Approximate values from a learned model for real and hypothetical materials (not calculations):

[ML-r²SCAN+rVV10] bilayer NbSeS (remark: this method failed a lab check): work of separation = 0.370 J/m2
[ML-r²SCAN+rVV10] double-layer PbTa2Te4 (remark: this method failed a lab check): work of separation = 0.372 J/m2
[ML-r²SCAN+rVV10] double-layer VNi2Te3 (remark: this method failed a lab check): work of separation = 0.357 J/m2
[ML-r²SCAN+rVV10] double-layer CrGeTe3 (remark: this method failed a lab check): work of separation = 0.286 J/m2
[ML-r²SCAN+rVV10] double-layer TaOF3 (remark: this method failed a lab check): work of separation = 0.387 J/m2
[ML-r²SCAN+rVV10] double-layer TaSe2I2 (remark: this method failed a lab check): work of separation = 0.233 J/m2
[ML-r²SCAN+rVV10] Al2Ge2O5(OH)4 homobilayer (parent space group 1) (remark: this method failed a lab check): work of separation = 0.402 J/m2
[ML-r²SCAN+rVV10] Bi2S3 homobilayer (parent space group 2) (remark: this method failed a lab check): work of separation = 0.271 J/m2
[ML-r²SCAN+rVV10] double-layer RuBr2 (remark: this method failed a lab check): work of separation = 0.253 J/m2
[ML-r²SCAN+rVV10] double-layer FeCl2 (remark: this method failed a lab check): work of separation = 0.207 J/m2
[ML-r²SCAN+rVV10] double-layer RhNiTe4 (remark: this method failed a lab check): work of separation = 0.743 J/m2
[ML-r²SCAN+rVV10] double-layer Ta2Pd3Te5 (remark: this method failed a lab check): work of separation = 0.355 J/m2